- rhombohedral NiCdF6 (R-3): ML-r2SCAN+U+rVV10 shear modulus G 22.1 GPa
- monoclinic Mn2Eu5O12 (C2/m): ML-r²SCAN shear modulus G 65 GPa
- MnPdPt (I4/mmm): ML-r²SCAN shear modulus G 72 GPa
- cubic ZrSc3GeAs3 (Pm-3m): ML-r²SCAN shear modulus G 60 GPa
- monoclinic CH8GaN (C2/c): ML-r2SCAN+rVV10 shear modulus G 4.9 GPa
- rhombohedral Sc6TeS6 (R-3): ML-r²SCAN shear modulus G 53 GPa
- monoclinic In2SrGeO6 (C2/m): ML-r²SCAN shear modulus G 44.3 GPa
- tetragonal BiMg2Dy5 (I4/mcm): ML-r²SCAN shear modulus G 24.6 GPa